Machine-learning estimates, not calculations

* CuPd(110) on top of LaScO₃(010): ML-predicted r2SCAN+rVV10 (remark: this method failed a lab check: a work of adhesion's change between two substrates) work of separation (WoS) 1.4 J m⁻²
* cubic Pd(100)/tetragonal TiSb₂(101) junction: ML-predicted r2SCAN+rVV10 work of interfacial separation 3.6 J m⁻²
* cubic ZrIr₃(111)/cubic Ta(110) junction: ML-predicted r2SCAN+rVV10 work of interfacial separation 5.5 J m⁻²
* cubic LaMg₂(100)/tetragonal CaHBr(001) junction: ML-predicted r2SCAN+rVV10 (remark: this method failed a lab check: work of separation) work of interfacial separation 0.3 J m⁻²
* tetragonal Ta₂B(101)/hexagonal Tc(101̄0) junction: ML-predicted r2SCAN+rVV10 work of interfacial separation 5.1 J m⁻²
* Sc(0001) on top of ZrSi(210): ML-predicted r2SCAN+rVV10 (remark: this method has passed no lab check, and failed one on pairs that react) work of separation (WoS) 3.2 J m⁻²
* orthorhombic CaNb₂O₄(100)/tetragonal ZnIn₂Se₄(100) junction: ML-predicted r2SCAN+rVV10 work of interfacial separation 1.3 J m⁻²
* tetragonal Si₃Ge(110) [diamond structure (100)]/monoclinic AlNbO₄(001) junction: ML-predicted r2SCAN+rVV10 work of interfacial separation 0.9 J m⁻²
* hexagonal Hf(0001)/tetragonal LaCuOSe(100) junction: ML-predicted r2SCAN+rVV10 (remark: this method failed a lab check: work of separation) work of interfacial separation 2.3 J m⁻²
* orthorhombic Ag₃PS₄(100)/tetragonal SnO₂(100) junction: ML-predicted r2SCAN+rVV10 work of interfacial separation 0.4 J m⁻²
* trigonal Ta₂C(0001)/hexagonal MoC(112̄0) junction: ML-predicted r2SCAN+rVV10 work of interfacial separation 5.3 J m⁻²
* Bi(0001) on top of SrMoO₃(110): ML-predicted r2SCAN+rVV10 (remark: this method has passed no lab check, and failed one on pairs that react) work of separation (WoS) 0.6 J m⁻²
* orthorhombic YGe(111)/hexagonal Ru(0001) junction: ML-predicted r2SCAN+rVV10 work of interfacial separation 3.4 J m⁻²
* orthorhombic TaB(010)/cubic ScS(100) junction: ML-predicted r2SCAN+rVV10 work of interfacial separation 2.4 J m⁻²
* hexagonal HfB₂(112̄0)/orthorhombic HfSi₂(010) junction: ML-predicted r2SCAN+rVV10 work of interfacial separation 4.3 J m⁻²
* Pm-3n Nb3Au(100) on C2/c Cu6Sn5(001): ML-predicted r2SCAN+rVV10 work of interfacial separation 3.3 J m⁻²